{"compound": "AlSi3C3N", "space_group": "Pm, monoclinic", "method": "ML-r2SCAN", "static dielectric constant ε0": 10}
{"compound": "NiIrO4", "space_group": "P2/c, monoclinic", "method": "ML-r2SCAN", "remark": "without LO-TO splitting", "maximum zone-center phonon frequency (no LO-TO splitting) [cm-1]": 732}
{"compound": "K(110) on ZrO2(−111) (baddeleyite structure)", "method": "ML-r2SCAN+rVV10 with HSE06 band edges", "electron injection barrier [eV]": 0.4}
{"compound": "(0001)-oriented Y2GaFe4Co9Mo2 surface", "space_group": "R3, rhombohedral", "method": "ML-r2SCAN", "workfunction [eV]": 3.8}
{"compound": "ScAg4 on Cd2SeTe (001)", "method": "ML-r2SCAN with HSE06 band edges", "remark": "this method failed a lab check", "electron injection barrier [eV]": -0.2}
{"compound": "(0001)-oriented ScGa2N3 surface", "space_group": "R3m, rhombohedral", "system": "from the bulk band edges", "method": "ML-HSE06", "ionization potential (IP) [eV]": 6.0}
{"compound": "La2RhIrO6", "space_group": "C2/m, monoclinic", "method": "ML-r2SCAN", "effective mass of holes [m₀]": 2.3}
{"compound": "HfNbN4", "space_group": "P2_1/c, monoclinic", "system": "neutral vacant Nb site (VNb), Nb-rich regime", "method": "ML-r2SCAN", "E_form [eV]": 6.3}
{"compound": "YInTeO6", "space_group": "P-31c, trigonal", "method": "ML-r2SCAN+U", "formation enthalpy [eV atom⁻¹]": -2.2}
{"compound": "Sc2AgAu3", "space_group": "Amm2, orthorhombic", "method": "ML-r2SCAN", "formation enthalpy [eV atom⁻¹]": -0.7}
{"compound": "amorphous Ta48Zr32Si20", "method": "ML-r2SCAN", "remark": "a learned potential made the glass", "formation energy per atom [eV atom⁻¹]": -0.2}
{"compound": "YGe (010) [Cmcm] on La2SiO5 (010) [P2_1/c], lattice match 2", "method": "ML-r2SCAN+rVV10 with HSE06 band edges", "remark": "this method failed a lab check", "electron injection barrier [eV]": 1.4}